Values estimated by a neural network for materials that may not exist (not simulated directly):

Task: estimate the ML-r2SCAN result for ZnC$_5$PO$_3$NH$_6$Cl$_2$ in #14.
Answer: ion-clamped dielectric constant (r²SCAN) 2.71

Q: What does ML-r2SCAN give for SrCaSn4O10 in P212121?
A: The formation enthalpy is -2.21 eV per atom.

Q: What does ML-r2SCAN give for Al$_2$TeMoH$_2$O$_8$ in #14?
A: The valence-band hole effective mass is 4.8 mₑ.

Task: estimate the ML-r2SCAN result for the (100) LaAu$_4$Ir surface in #65.
Answer: work function 4.37 eV

Task: estimate the ML-r2SCAN result for the crystalline NbTi–a-ZrO$_2$ interface, with 4.5 O/nm² at the interface (remark: a learned potential made the glass; this method failed a lab check).
Answer: eWF 3.64 eV

Task: estimate the ML-r2SCAN result for KCuNpS$_3$ in #63 (at 300 K).
Answer: isotopically pure lattice thermal conductivity 2.70 W/mK

Q: What does ML-r2SCAN give for dilute-limit S incorporation in Sc in #191?
A: The E$_{sol}$ relative to the pure solute element is -2.48 eV.

Q: What does ML-r2SCAN give for AgTeO$_3$ in #107?
A: The predicted electronic band gap is 0.05 eV.

Q: What does ML-r²SCAN+rVV10 give for the (140) Ba$_5$Sn$_2$P$_6$ surface in #2 (from the bulk band edges)?
A: The VBM depth below vacuum is 3.30 eV.

Task: estimate the ML-r²SCAN and r²SCAN+rVV10 result for LaAu$_3$S$_3$ in #70.
Answer: total (electronic + ionic) dielectric constant 14.1

Q: What does ML-r2SCAN give for HgBe$_2$S$_3$ in #43?
A: The ion-clamped dielectric constant (r²SCAN) is 6.06.

Task: estimate the ML-r²SCAN+rVV10 with HSE06 band edges result for Ni(111)/1L MoSi$_2$N$_4$ (remark: this method failed a lab check).
Answer: electron injection barrier 0.23 eV